At the ML-r2SCAN level, orthorhombic La5Pd6 in #65 shows a sunlight absorbed by an opaque piece of 47.0 %. At the ML-r2SCAN level, trigonal Hf2ZnGe2 in #149 shows a sunlight absorbed by an opaque piece of 46.2 %. According to ML-r2SCAN, tetragonal Sr2Ru7B8 in #84 has a sunlight absorbed by an opaque piece of 51.6 %. At the ML-r2SCAN level, hexagonal ZrNi2Zn in #194 shows a sunlight absorbed by an opaque piece of 40.7 %. At the ML-r2SCAN level, tetragonal Pt2NbGa in #123 shows a sunlight absorbed by an opaque piece of 39.4 %. According to ML-r2SCAN, hexagonal LaPt2Ni3 in #191 has a sunlight absorbed by an opaque piece of 37.2 %. At the ML-r2SCAN level, orthorhombic Al6Ga2AuC5 in #65 shows a sunlight absorbed by an opaque piece of 60.1 %. According to ML-r2SCAN, monoclinic Ti2InHg in #11 has a sunlight absorbed by an opaque piece of 46.6 %. At the ML-r2SCAN level, Mn4Co in C2/m shows a sunlight absorbed by an opaque piece of 44.8 %. At the ML-r2SCAN level, orthorhombic CaGaGe in #44 shows a sunlight absorbed by an opaque piece of 51.0 %. At the ML-r2SCAN level, cubic NbRhCuAl in #216 shows a sunlight absorbed by an opaque piece of 43.6 %. According to ML-r2SCAN, Ta2Mn3Al in P63/mmc has a sunlight absorbed by an opaque piece of 40.2 %. At the ML-r2SCAN level, Ca3Sb2Si4 in R3m shows a sunlight absorbed by an opaque piece of 55.2 %. According to ML-r2SCAN, cubic Mn6Ni16P7 in #225 has a sunlight absorbed by an opaque piece of 42.8 %. At the ML-r2SCAN level, tetragonal Ca2Au5Si in #107 shows a sunlight absorbed by an opaque piece of 34.2 %. At the ML-r2SCAN level, orthorhombic ScHfCu6 in #25 shows a sunlight absorbed by an opaque piece of 40.7 %.